1. Nb2AlC on AlP(001): ML-r2SCAN with HSE06 band edges (remark: this method failed a lab check) Schottky barrier height for electrons 0.44 eV
2. (01-15)-oriented Ho₂MgPd₃ surface (space group #166): ML-r2SCAN meta-GGA surface energy 1.25 J m-2
3. (1-10)-oriented Ce₇Re(PtO₃)₁₆ surface (space group #2): ML-r2SCAN meta-GGA surface energy 1.24 J m-2
4. MnGaSnGe₂Ru (space group #59): ML-r2SCAN meta-GGA predicted electronic band gap 0.00 eV
5. La3YIr8 (space group R3m), (0001) surface: ML-r2SCAN meta-GGA electron work function 2.77 eV
6. Co(0001) on Ti2N(111) (anti-rutile structure): ML-r2SCAN+rVV10 (remark: this method failed a lab check) work of separation W_sep 3.45 J m-2
7. NaPbSF (space group #129): ML-HSE06 hybrid DFT predicted electronic band gap 2.18 eV
8. Ca (space group #194), dilute Au dopant: ML-r2SCAN meta-GGA enthalpy of solution from the pure element -0.93 eV
9. Li₄Ca₇GaAs₇ (space group #225): ML-r2SCAN meta-GGA predicted electronic band gap 0.76 eV
10. AgVAs₂S₆ (space group #1): ML-r2SCAN+rVV10 electron band mass 4.3 mₑ
11. Na2Ba2O (space group P63/mmc): ML-r2SCAN+U direction-averaged coefficient of linear thermal expansion (CLTE) at room temperature 25.8 ppm/°C
12. Ta (space group Im-3m), dilute Cr solute: ML-r2SCAN meta-GGA enthalpy of solution from the pure element 0.47 eV